# Learned estimates of DFT results for real and hypothetical materials

| crystal | space group | system | method | remark | result |
|---|---|---|---|---|---|
| Fd-3m LaRu2 (111)/Fm-3m RbI (100) contact, coincidence cell 2 | - | - | ML-r²SCAN+rVV10 with HSE06 band edges | this method failed a lab check | electron injection barrier 0.7 eV |
| orthorhombic Be3TeS2 | Fdd2, orthorhombic | Tb-for-Be substitution, growth conditions giving the lowest defect formation energy | ML-r²SCAN+rVV10 with HSE06 band edges | further charges may be stable | defect formation energy at mid-gap 2.0 eV |